Surrogate-model predictions for materials that may not exist (not calculations).

PtAuTaO6 (P42nm) by ML-PBEsol+U -> clamped-ion dielectric permittivity ε(∞) 11
Ti3Al/a-HfO2 gate stack, interfacial oxygen 7 nm⁻² by ML-r2SCAN (remark: a learned potential made the glass) -> unrelaxed work of adhesion 3.4 J/m²
Y4NS3 (Cmmm), (201) surface by ML-r2SCAN -> r²SCAN adsorption energy of F -2.9 eV
a-Co0.82Y0.11P0.07 by ML-r2SCAN (remark: a learned potential made the glass) -> density (d) 7.7 g/cm3